Surrogate-model predictions

a face-centered cubic Pd(111)/high-temperature BaGeO3(001) junction was studied in ML-r²SCAN+rVV10 (remark: this method failed a lab check: work of separation), where its W_sep equals 0.9 J/m^2.
Within ML-r²SCAN+rVV10, I4/mmm Pr2O2Te(103) on Pbcn Rh2S3(010) is found to have a W_sep of 1.1 J/m^2.